Predictions of a model fitted to DFT for known or invented materials.

BeSc2Si3 (P6/mmm, no. 191) by ML-GGA-PBEsol -> bulk modulus B_0 107 GPa
W4SrO8 (R-3m, no. 166), strontium vacancy migration, ion charge: 2, path: the easiest by ML-r2SCAN+U on a learned potential's paths -> migration energy barrier 1.51 eV
Bi6TeO12 (R-3, no. 148) by ML-GW (G₀W₀@r2SCAN) -> predicted band gap 3.90 eV
WLaO3 (Pnma, no. 62), (001) surface plane by ML-r2SCAN+rVV10 -> IP 3.62 eV